# Output of a DFT surrogate for known or invented materials (not simulated directly)

## Re(0001) bonded to BaO(110) (rock salt type)
ML-r²SCAN+rVV10 with HSE06 band edges results
n-type Schottky barrier height: 0.3 eV

## Au(111) bonded to Y2SiO5(001) (X2 oxyorthosilicate type)
ML-r²SCAN+rVV10 with HSE06 band edges results
n-type Schottky barrier height: 4.2 eV

## Ru(0001) on BeO(11−20) (wurtzite structure)
ML-r²SCAN+rVV10 with HSE06 band edges results
n-type Schottky barrier height: 5.3 eV

## Cu3Au(111) bonded to Li3PO4(010) (lithiophosphate type)
ML-r²SCAN+rVV10 with HSE06 band edges results
n-type Schottky barrier height: 4.6 eV

## Au(001) bonded to NaF(110) (rock salt type)
ML-r²SCAN+rVV10 with HSE06 band edges results
n-type Schottky barrier height: 4.5 eV

## Pt(001) bonded to NaTaO3(001) (orthorhombic perovskite type)
ML-r²SCAN+rVV10 with HSE06 band edges results
n-type Schottky barrier height: 1.0 eV

## Sb(0001) bonded to LaAlO3(11−20) (rhombohedral perovskite type)
ML-r²SCAN+rVV10 with HSE06 band edges results
n-type Schottky barrier height: 2.0 eV

## AgMg(110) on Al2O3(100) (β-gallia structure)
ML-r²SCAN+rVV10 with HSE06 band edges results
n-type Schottky barrier height: 1.9 eV